Estimates, from a fitted model

Columns: ML-estimated refractive index; ML-estimated Debye temperature θ_D [K]
CsCu₀.₉₆Ag₀.₀₄Cl₃ (cesium copper silver chloride) 1.8 162
Li6Ti2S6O 2.3 374
CaCS₃ 2.1 304
LaSb₄H₄NO₈F₈ 1.7 268
P21 Na2H2SO5 1.5 386
Ia3̄d Zn₃Ge₃Bi₂O₁₂ 2.0 346
CdAg₂BrF₃ 1.8 173
Fe₄Zn₃O₇ (iron zinc oxide) 2.1 457